Compound  Space group  Case  Functional  Remark  Result
non-crystalline (Al0.51B0.26Sc0.12La0.11)2O3  -  -  ML-DFT (r2SCAN)  a learned potential made the glass  static dielectric constant 10
monoclinic Sr2TaRu2I8O4F  C2/c, no. 15  -  ML-DFT (r2SCAN)  -  electronic permittivity by r2SCAN 7.1
tetragonal RbNdTe4  P4/nbm, no. 125  -  ML-r2SCAN+rVV10 and HSE06  -  static permittivity 12
orthorhombic PdGe3  Cmce, no. 64  one palladium and one germanium atom with their lattice sites swapped, charge: 0  ML-DFT (r2SCAN)  -  energy to exchange two nearby atoms 1.2 eV
orthorhombic TmScV3O10  Pnma, no. 62  -  ML-r2SCAN, quasi-harmonic to first order  -  mean linear thermal expansion at 300 K by r2SCAN 5 10⁻⁶/K
orthorhombic CdCrO4 (cadmium chromate)  Cmcm, no. 63  (113)-oriented surface, from the bulk band edges  ML-hybrid DFT (HSE06)  -  ionization energy 8.6 eV
orthorhombic RbGdZrO4  Pna21, no. 33  -  ML-DFT (r2SCAN)  -  shear modulus 46 GPa
Sr3Al2As4  C2/c  -  ML-r2SCAN+rVV10  -  estimated band gap 1.5 eV
monoclinic Sn3Au2P4  C2/m, no. 12  -  ML-hybrid DFT (HSE06)  -  estimated band gap 0.0 eV
orthorhombic LaBiSe3  Pnma, no. 62  one bismuth and one lanthanum atom with their lattice sites swapped, charge: 0  ML-DFT (r2SCAN)  -  energy to exchange two nearby atoms 0.6 eV
amorphous Nd0.9Sc0.1O1.5 on monolayer MoS2  -  -  ML-r2SCAN with hybrid band edges  a learned potential made the glass; this method failed a lab check; 4f levels left out  electron barrier 3.5 eV
amorphous Sb33Si15Te43O9  -  -  an ML model of a learned potential  -  density 5.1 g/cm³
rhombohedral AsTe3  R-3, no. 148  -  ML-r2SCAN+rVV10  -  shear modulus 13 GPa
β-Al1.5In0.25Ga0.25O3–β-Al1.25Ga0.75O3 heterointerface grown on β-Ga2O3(001)  -  -  an ML model of a dielectric-dependent hybrid + spin-orbit coupling  this method failed a lab check  electron barrier from the first layer into the second 0.2 eV
Sc3InN(110) [Pm-3m] on Al2O3(01-12) [R-3c]  -  -  ML-r2SCAN+rVV10  this method failed a lab check  work of separation 1.6 J/m²
orthorhombic NH4LiBeF4  Pna21, no. 33  -  ML-DFT (r2SCAN)  without LO-TO splitting  top optical phonon 3553 cm-1
orthorhombic Ca3SiO  Pnma, no. 62  -  ML-DFT (r2SCAN)  -  mean electron mass 0.20 m_e
non-crystalline zirconium tantalum lutetium oxide (Zr0.64Ta0.19Lu0.17O2.01)  -  -  ML-r2SCAN with HSE06's shift  a learned potential made the glass; this method failed a lab check  estimated Tauc gap 5.0 eV
cubic Mg8Se7S  P-43m, no. 215  -  ML-r2SCAN+rVV10  -  estimated band gap 3.3 eV
YC2 on O-terminated diamond(001)  -  -  ML-r2SCAN with HSE06 band edges  this method failed a lab check  electron barrier 3.7 eV
(001) orthorhombic YAs5Si7 surface  Imm2, no. 44  -  an ML model of the study of adsorption in HSE06+D4 (starting from r2SCAN's structures)  -  adsorption energy of CO by HSE06+D4 -0.8 eV
Rb4ThPu3Te8  R-3m  -  ML-r2SCAN+rVV10  -  energy of formation -1.5 eV/atom
(112) tetragonal Al2In4Sb3P3 surface  P-4m2, no. 115  from the bulk band edges  ML-hybrid DFT (HSE06)  -  ionization energy 5.0 eV
a-Al0.5Sc0.5O0.91N0.39 deposited on SiGe  -  -  ML-r2SCAN with hybrid band edges  a learned potential made the glass; this method failed a lab check  electron barrier 1.8 eV